Crystal  Space group  Functional  Result
hexagonal CoRh$_{4}$La  P-6m2, #187  ML-r²SCAN  P(E$_{F}$) -31 %
Au6Ge5  C2/m  ML-r²SCAN  real permittivity ε′ at 633 nm -18